Estimates, from a fitted model

For each compound: ML-estimated ion-clamped dielectric constant; ML-estimated forbidden gap [eV]; ML-estimated formation enthalpy [eV/atom]
ZnN2 | 4.34 3.22 0.12
Eu2S3 | 7.9 1.69 -2.18
Tm2FeS4 | 6.0 1.59 -1.79
Li3EuI5 | 3.67 3.13 -1.56
Pb1.83Mg0.1Nb1.9O6.39 | 5.8 3.39 -2.32
ZnGaSN | 5.3 2.96 -0.78
Sr4GeAs4 [P-43n] | 8.6 0.99 -1.08
TlGa0.92In0.08S2 | 6.4 2.69 -0.70
K0.8Fe1.472Cd0.128Se2 | 6.3 0.78 -0.75
TlCl3 | 3.59 3.41 -0.82
Cs2Rb2In2GeS7 | 3.86 3.10 -1.16
AsF3 | 2.27 6.23 -2.19
KLaMo2O8 | 3.78 4.01 -2.55
O4ScTa | 4.56 5.13 -3.52
Al2BaDy2O7 | 3.83 5.66 -3.66
SnPbBr4 | 5.7 3.19 -0.90